{"compound": "TiSeS", "space_group": "#187", "method": "ML-r²SCAN+rVV10", "vibrational free energy (100 K) [meV/atom]": 37}
{"compound": "CdAl2TeS3", "space_group": "P1", "method": "ML-r²SCAN+rVV10", "vibrational free energy (100 K) [meV/atom]": 38}
{"compound": "CoAs₄Ru", "space_group": "#64", "method": "ML-r²SCAN", "vibrational free energy (100 K) [meV/atom]": 34}
{"compound": "Hf₁₀VFeSiAg₈", "space_group": "#82", "method": "ML-r²SCAN", "vibrational free energy (100 K) [meV/atom]": 18}
{"compound": "Li₂TiTeO₆", "space_group": "#34", "method": "ML-r²SCAN", "vibrational free energy (100 K) [meV/atom]": 73}
{"compound": "MnGaGe", "space_group": "#129", "method": "ML-r²SCAN", "vibrational free energy (100 K) [meV/atom]": 24}
{"compound": "Nd₃ONSe₂", "space_group": "#12", "method": "ML-r²SCAN", "vibrational free energy (100 K) [meV/atom]": 34}
{"compound": "SrMo₃Se₃", "space_group": "#176", "method": "ML-r²SCAN", "vibrational free energy (100 K) [meV/atom]": 26}